Estimates, from a fitted model

For each compound: ML-estimated refractive index; ML-estimated hardness [GPa]
BaSrCdBr6 = 1.82 0.57
H₁₂O₁₀SSr = 1.47 0.77
Se₅Sn₂Tl₂ = 3.28 0.72
I₂Lu₂O₄Si = 2.01 4.85
AlMoNaO₁₃Pr₆ = 2.06 7.9
O₉Si₃SrZr = 1.66 9.4
CsN₂NaO₆ = 1.52 0.441
BaI₂Na₁₂O₆ = 1.74 1.72